Approximate values from a learned model for known or invented materials (not first-principles results):

ML-RPBE run on (0001) Nb4BiS8 surface in P6_3/mmc, hexagonal finished: CO adsorption energy (RPBE) = -0.36 eV
ML-r2SCAN+U and HSE06 run on Cu6CoK4F19 in P2_1/c, monoclinic finished: low-frequency dielectric constant = 7.1